Estimates for ideal, clean interfaces

According to ML-r2SCAN+rVV10, Ba(110)/Ta3N5(110) (remark: this method failed its lab check) has an ideal work of separation of 1.45 J/m^2.
At the ML-r2SCAN+rVV10 level, a cubic Pt(111)/cubic LaMg(110) stack shows an ideal work of separation of 4.6 J/m^2.
At the ML-r2SCAN+rVV10 level, a cubic PdAs2(111)/cubic Li2O(111) stack (remark: this method failed a lab check: work of separation) shows an ideal work of separation of 0.75 J/m^2.
According to ML-r2SCAN+rVV10, a trigonal ZrTe2(0001)/cubic KMnF3(111) stack (remark: this method failed a lab check: work of separation) has an ideal work of separation of 0.26 J/m^2.
According to ML-r2SCAN+rVV10, Zn(0001)/Ta2B(101) (remark: this method has passed no lab check, and failed one on pairs that react) has an ideal work of separation of 3.23 J/m^2.
At the ML-r2SCAN+rVV10 level, Hf(0001) on Mo2B(101) (CuAl2 structure) (remark: this method has passed no lab check, and failed one on pairs that react) shows an ideal work of separation of 4.85 J/m^2.
At the ML-r2SCAN+rVV10 level, an orthorhombic TaB(111)/cubic C(111) stack (remark: this method failed a lab check: work of separation) shows an ideal work of separation of 5.65 J/m^2.
According to ML-r2SCAN+rVV10, Pbam Y4C5(010) on P63/mmc Ho(0001) has an ideal work of separation of 2.89 J/m^2.
According to ML-r2SCAN+rVV10, Ca(001)/rutile-type SiO2(110) (remark: this method failed a lab check: a work of adhesion's change between two substrates) has an ideal work of separation of 1.37 J/m^2.
According to ML-r2SCAN+rVV10, a hexagonal TlInS2(10-12)/cubic BaO(100) stack has an ideal work of separation of 0.51 J/m^2.
According to ML-r2SCAN+rVV10, Pd(001)/TaSi2(10−11) (remark: this method has passed no lab check, and failed one on pairs that react) has an ideal work of separation of 4.44 J/m^2.
According to ML-r2SCAN+rVV10, an orthorhombic HfSi(110)/orthorhombic MgSiN2(010) stack (remark: this method failed a lab check: work of separation) has an ideal work of separation of 1.69 J/m^2.